ML estimates (not simulated directly)

Calculations on a HgPbLa2Ga2O8(210) slab (space group P2/m) with ML-r²SCAN yield an IP of 5.57 eV.
With ML-r2SCAN with HSE06's shift, we obtain for Si-Al-B-O-N glass (cation ratio Si:Al:B = 64:30:6, N/(N+O) = 0.5) (remark: a learned potential made the glass; this method failed a lab check) a predicted Tauc-plot optical bandgap of 5.13 eV.
With ML-r2SCAN+rVV10, we obtain for Ba2AsP3S8 (space group Im-3) an electron band mass of 1.48 m_0.
Calculations on TiV4S4 (space group I4/m) with ML-PBEsol yield a predicted band gap of 0.00 eV.